We used a machine-learned model to estimate what the named method would give for every value below; these are not calculations or measurements. Some random noise has been added.

Entry for the interface between Sb(0001) and fluorite-type SrF2(111) containing P at a coverage of 3/4 ML (remark: this method failed a lab check: a work of adhesion's change between two substrates): estimated r2SCAN+rVV10 work of separation (relaxed separated slabs minus the joined interface, per unit area, with the impurity on its preferred side) = 0.1 J m-2.
System: the TiN(001)/α-MoB-type WB(112) boundary decorated with 9.1e14 Zr atoms per square centimetre (remark: not checked against measurements); functional: estimated r²SCAN; work of separation after relaxation: 2.02 J m-2.
In the case of Ga(010)/molybdenum disilicide-type WSi2(101) with N impurities at 9.9e14 cm⁻² between film and substrate (remark: not checked against measurements), the work of separation (relaxed, with the impurity staying on whichever surface gives the lower energy) from estimated r²SCAN is 1.62 J m-2.
With the estimated r²SCAN functional, the work of separation after relaxation for Pb(001) on Fe2P-type Pd2Si(10-11) with 1.2e15 N atoms per square centimetre where the two meet (remark: not checked against measurements) works out to 0.10 J m-2.
